Approximate values from a learned model for materials that may not exist (not calculations).

When trigonal Ba₃Cu₂Sb₄Zn₂ (P3̄m1, trigonal) is calculated with ML-r2SCAN+rVV10, the spectral reflectance R(λ) at 633 nm is 45.7 %.
We ran ML-r²SCAN on rhombohedral GaLaMgPt (R3m, rhombohedral) and found that its spectral reflectance R(λ) at 633 nm is 56.0 %.
We ran ML-r²SCAN on rhombohedral Ba₂In₆Nb₆PbSr₃ (R3̄m, rhombohedral) and found that its spectral reflectance R(λ) at 633 nm is 51.3 %.
When tetragonal AlMg₄Si₃Sr₂ (P4̄m2, tetragonal) is calculated with ML-r²SCAN, the spectral reflectance R(λ) at 633 nm is 39.3 %.
When cubic Ce₆Mg₂₃Sn (Fm3̄m, cubic) is calculated with ML-r²SCAN, the spectral reflectance R(λ) at 633 nm is 62.8 %.
We ran ML-r²SCAN on hexagonal Mn₂Ni₃Si₃ (P6₃/mmc, hexagonal) and found that its spectral reflectance R(λ) at 633 nm is 51.6 %.
When hexagonal In₃Ir₂Sc₃ (P6̄2m, hexagonal) is calculated with ML-r²SCAN, the spectral reflectance R(λ) at 633 nm is 59.1 %.
We ran ML-r²SCAN on cubic CoNiSnTi (F4̄3m, cubic) and found that its spectral reflectance R(λ) at 633 nm is 45.6 %.
When rhombohedral AsLa₂Te (R3̄m, rhombohedral) is calculated with ML-r2SCAN+rVV10, the spectral reflectance R(λ) at 633 nm is 20.4 %.
We ran ML-r²SCAN on monoclinic Ga₇Mg₂Zn₂ (C2/m, monoclinic) and found that its spectral reflectance R(λ) at 633 nm is 82.4 %.
When hexagonal BiGe₂Pd₄Pt₁₀Y (P6/mmm, hexagonal) is calculated with ML-r²SCAN, the spectral reflectance R(λ) at 633 nm is 60.7 %.
When orthorhombic GeHf₃Sc (Cmcm, orthorhombic) is calculated with ML-r²SCAN, the spectral reflectance R(λ) at 633 nm is 52.6 %.
We ran ML-r²SCAN on rhombohedral AgBiIn₄Pd₂ (R3̄m, rhombohedral) and found that its spectral reflectance R(λ) at 633 nm is 70.2 %.
When trigonal As₄Au₂La₃Ni₂ (P3̄m1, trigonal) is calculated with ML-r²SCAN, the spectral reflectance R(λ) at 633 nm is 45.8 %.
When Ca2Ga4Al (R-3m) is calculated with ML-r²SCAN, the spectral reflectance R(λ) at 633 nm is 62.1 %.
We ran ML-r²SCAN on orthorhombic Ba₂Pt₃Zn (Fmmm, orthorhombic) and found that its spectral reflectance R(λ) at 633 nm is 41.9 %.
We ran ML-r²SCAN on tetragonal GaLaNb (P4/nmm, tetragonal) and found that its spectral reflectance R(λ) at 633 nm is 53.2 %.
When monoclinic La₈LiMo₃N₁₁Nb₂ (P2/m, monoclinic) is calculated with ML-r²SCAN, the spectral reflectance R(λ) at 633 nm is 41.8 %.
When monoclinic BiMg₄PSb₂ (P2/m, monoclinic) is calculated with ML-r2SCAN+rVV10, the spectral reflectance R(λ) at 633 nm is 42.1 %.
When orthorhombic ordered PdIn₀.₅Ga₀.₅ (Cmcm, orthorhombic) is calculated with ML-r²SCAN, the spectral reflectance R(λ) at 633 nm is 57.6 %.
When Sr4Sn3Ga (Pbca) is calculated with ML-r²SCAN, the spectral reflectance R(λ) at 633 nm is 43.8 %.
When cubic GaNi₃ (Fm3̄m, cubic) is calculated with ML-r²SCAN, the spectral reflectance R(λ) at 633 nm is 64.0 %.
We ran ML-r²SCAN on orthorhombic CoGa₂Sr₂Zn (Ibam, orthorhombic) and found that its spectral reflectance R(λ) at 633 nm is 53.5 %.
When ScZn11Al (C2/m) is calculated with ML-r²SCAN, the spectral reflectance R(λ) at 633 nm is 65.4 %.